| crystal | space group | case | functional | remark | result |
|---|---|---|---|---|---|
| Cd4Zr3HfCs4F28 | C2/m | - | ML-r²SCAN | - | effective mass (holes) 16 mₑ |
| KRb3Ta4S12 (potassium rubidium tantalum sulfide) | P1 | - | ML-HSE06 | - | estimated energy band gap 2.1 eV |
| Ga2Pd intermetallic | P-3m1 | (0001) facet | ML-r²SCAN | - | work function 4.3 eV |
| GaRu on amorphous ZrO2 | - | - | ML-r²SCAN | a learned potential made the glass | work of separation W_sep without relaxation 1.1 J/m2 |
| SrCuSi2 (strontium copper silicide) | Cmcm | - | ML-r²SCAN | - | electron-phonon resistivity at 300 K 21 micro-ohm cm |
| Ag4Fe2Ga2Ge2S11 | Pc | - | ML-r2SCAN and HSE06 | - | static k value 9 |
| O6N4(20-1) surface | P2_1/c | - | ML-r2SCAN+D4 | - | surface energy 0.1 J/m2 |
| ZnBi2S4 | R-3m | - | ML-HSE06 | - | estimated energy band gap 1.5 eV |